BaMgNiPt (F-43m)
functional: ML-r2SCAN
lowest plasmon energy: 9 eV

Zr13S24 (P-1)
functional: ML-r2SCAN
lowest plasmon energy: 1 eV

Sn8Fe6Ga6Y3 (Immm)
functional: ML-r2SCAN
lowest plasmon energy: 15 eV

YSc2Cu9 (R-3m)
functional: ML-r2SCAN
lowest plasmon energy: 11 eV

Rh8Ni2Ga7Sr18 (Fmmm)
functional: ML-r²SCAN+rVV10
lowest plasmon energy: 10 eV

Ta2Zn5P3Pd10F5 (P3m1)
functional: ML-r2SCAN
lowest plasmon energy: 13 eV

PtPbSr2Ba (P4/mmm)
functional: ML-r2SCAN
lowest plasmon energy: 9 eV

ZnAuSr (Pnma)
functional: ML-r2SCAN
lowest plasmon energy: 9 eV